| Formula | Symmetry | System | Theory | Remark | Result |
|---|---|---|---|---|---|
| Al2Pd13 | C2/m | Pd and Al on each other's sites, charge: 0 | ML-r²SCAN | - | energy to exchange two nearby atoms 0.61 eV |
| Cd3SeS | P-1 | - | ML-HSE | - | estimated band gap 0.85 eV |
| MgNi2S3 | Immm | (101) surface | ML-r2SCAN+U | - | surface energy 0.76 J/m2 |
| non-crystalline Si0.32Zn0.28La0.22Ge0.18O1.61 | - | - | ML-r2SCAN+rVV10 | a learned potential made the glass | density 4.54 g/cm³ |